Estimates, from a fitted model

# ML-estimated refractive index n; ML-estimated volume modulus [GPa]; ML-estimated Debye characteristic temperature [kelvins]; ML-estimated total thermal conductivity [W/(m K)]; ML-estimated enthalpy of formation from the elements [eV/atom]
In0.95Al0.05P is 3.13 70 307 19.3 -0.36
Al2S12Se3Sr3 is 2.27 32.8 262 0.91 -1.1
Cs4CdSb2F12 is 1.52 24.0 181 0.58 -2.7
Ag2O6SeTe is 2.00 54 229 0.99 -0.8
Cs3Co3Re2Cl17 is 1.81 15.7 149 0.74 -1.3
Pd2HgF4 is 1.98 67 198 7.8 -1.3
BaSr3GeN4 is 2.41 72 296 1.57 -0.9
SrLi2Cu(NbO4)2 (C2/c) is 2.16 114 480 1.71 -2.6
Rb3P2Cl9 is 1.84 13.1 176 0.65 -1.4
Cs2Mg2Mo3O12 is 1.72 29.4 269 1.62 -2.4
Cd(NiN)2 is 3.18 147 353 13.6 0.06
Ba0.0175Mn0.1575Cd0.273Pb0.552F2 is 1.68 66 242 0.84 -2.5
AlAs3Br9N3 is 2.08 10.7 131 0.98 -0.41
Tl2S4Se is 2.78 18.3 147 0.60 -0.16
CsF4Y is 1.46 42.5 259 1.89 -4.0
Ca3Fe2O6 is 2.15 139 474 4.66 -2.6